Estimated by a model fitted to DFT

surrogate r2SCAN+rVV10 gives Rb₂Se₃(010) [Cmc2₁] grown on Bi₂GeO₅(100) [Cmc2₁] a work per unit area to separate the interface into two free surfaces of 0.63 J/m^2.
surrogate r2SCAN+rVV10 predicts that InGaSb₂(100) [P-4m2] [zincblende (110)] grown on LiO(11-20) [P6₃/mmc] has a work per unit area to separate the interface into two free surfaces of 0.72 J/m^2.
surrogate r2SCAN+rVV10 predicts that P63/mmc InSe(0001) on R-3m RbSmO2(0001) has a work per unit area to separate the interface into two free surfaces of 0.27 J/m^2.
surrogate r2SCAN+rVV10 predicts that LaBi(100) [Fm-3m] grown on LaPt₂(111) [Fd-3m] has a work per unit area to separate the interface into two free surfaces of 1.73 J/m^2.